Li6HfTe3Pd2S4 in P-1 | ML-r2SCAN meta-GGA | bulk modulus 33.3 GPa
intermetallic Mg2Al4Zn3Pd3 in P63/mmc | ML-r2SCAN meta-GGA | bulk modulus 105 GPa
Sc5MgIr6 in Immm | ML-r2SCAN meta-GGA | bulk modulus 175 GPa
intermetallic Zr3Ga21Ru2 in Im-3m | ML-r2SCAN meta-GGA | bulk modulus 100 GPa